According to ML-r²SCAN, the Nb$_{2}$Hg$_{6}$Te$_{3}$Cl$_{14}$ (100) surface [Pc] has an ionisation energy of 6.26 eV.
At the ML-r²SCAN level, the NaBaAlTeO$_{6}$ (210) surface [P4/nmm] shows an ionisation energy of 5.10 eV.
According to ML-r²SCAN, the Na$_{4}$Sn$_{2}$Ga$_{20}$O$_{33}$F$_{2}$ (0001) surface [R$\bar{3}$m] has an ionisation energy of 5.29 eV.
According to ML-r2SCAN+rVV10, the (001) surface of LiScGeS4 [Pnma] has an ionisation energy of 6.32 eV.
At the ML-r²SCAN level, the (01-18) surface of Fe4GeO8 [R3m] shows an ionisation energy of 6.10 eV.
According to ML-r²SCAN, the SrZr$_{4}$N$_{6}$ (010) surface [Cmcm] has an ionisation energy of 3.64 eV.
According to ML-r²SCAN, the CdAl$_{6}$SiAs$_{8}$ (104) surface [P$\bar{4}$2$_{1}$m] has an ionisation energy of 5.47 eV.
According to ML-r2SCAN+rVV10, the (101) surface of HAlO2 [Pnma] has an ionisation energy of 6.91 eV.